Rough figures, taken from calculations and perturbed at random

When Ca on Hf's site next to interstitial Cu in monoclinic HfO2 (P21/c) is calculated with approximate hybrid DFT (HSE06), the (+1/0) thermodynamic transition level above the valence band edge is 1.15 eV.
We ran approximate hybrid DFT (HSE06) on a Mg dopant on a Zr site paired with a La dopant on a Zr site in monoclinic O₂Zr (No. 14) (remark: the host may rearrange around La_Zr–Mg_Zr(+1); a lower state of La_Zr–Mg_Zr(+1) may be missing; the host may rearrange around La_Zr–Mg_Zr(0)) and found that its (+1/0) thermodynamic transition level above the valence band edge is 0.18 eV.
We ran approximate hybrid DFT (HSE06) on Mg on Si's site next to a vacancy of C in 4H-SiC (P63mc) and found that its pairing energy (positive means attraction) for EF at midgap is 3.27 eV.
When W on Hf's site next to a vacancy of Zr in HfZrO4 (Pc) (an ordered alloy) is calculated with approximate hybrid DFT (HSE06) (remark: some electrons of W_Hf–v_Zr(-7) may be the host's own; W_Hf–v_Zr(-7) may not be converged; some electrons of W_Hf–v_Zr(-8) may be the host's own; W_Hf–v_Zr(-8) may not be converged; the host may rearrange around W_Hf–v_Zr(-8); a level of W_Hf–v_Zr may be missing), the (-7/-8) thermodynamic transition level above the valence band edge is 5.92 eV.
When As on Si's site next to Sn on Si's site in alpha-quartz SiO2 (P3221) is calculated with approximate hybrid DFT (HSE06) (remark: the host may rearrange around As_Si–Sn_Si(-1)), the pairing energy (positive means attraction) for (As_Si–Sn_Si)⁻¹ formed from As_Si⁻¹ + Sn_Si⁰ is 0.89 eV.
We ran approximate hybrid DFT (HSE06) on a Zr dopant on an Al site paired with a Ti dopant on an Al site in wurtzite AlN (No. 186) and found that its pairing energy (positive means attraction) for (Ti_Al–Zr_Al)⁺¹ formed from Ti_Al⁰ + Zr_Al⁺¹ is 0.37 eV.
When interstitial H paired with a F dopant on an O site in sapphire (Al₂O₃) is calculated with approximate hybrid DFT (HSE06), the (+2/0) thermodynamic transition level above the valence band edge is 4.6 eV.
We ran approximate hybrid DFT (HSE06) on a missing Ga atom paired with a C dopant on a N site in wurtzite GaN (No. 186) (remark: C_N–v_Ga(0) can rearrange into a lower defect; C_N–v_Ga can rearrange into a lower defect) and found that its pairing energy (positive means attraction) for (C_N–v_Ga)⁰ formed from C_N⁰ + v_Ga⁰ is 2.83 eV.
When a Hf dopant on an Y site paired with a Ge dopant on an Y site in bixbyite O₃Y₂ is calculated with approximate hybrid DFT (HSE06) (remark: some electrons of Ge_Y(-2) may be the host's own), the pairing energy (positive means attraction) for (Ge_Y–Hf_Y)⁻¹ formed from Ge_Y⁻² + Hf_Y⁺¹ is 0.78 eV.